Machine-learning estimates, not calculations

Formula	Theory	Remark	Ideal work of separation (W_sep) [J/m2]
orthorhombic ScGe2 (010)/cubic ScAl3 (100) stack	ML-estimated r²SCAN+rVV10	-	2.5
cubic ScS (100)/fluorite CaF2 (110) stack	ML-estimated r²SCAN+rVV10	this method failed a lab check: work of separation	0.97
orthorhombic YGe3 (001)/trigonal CaI2 (0001) stack	ML-estimated r²SCAN+rVV10	this method failed a lab check: work of separation	0.28
Pm-3n Nb3Ge(111) on P-3m1 BaMg2Bi2(0001)	ML-estimated r²SCAN+rVV10	this method failed a lab check: work of separation	1.87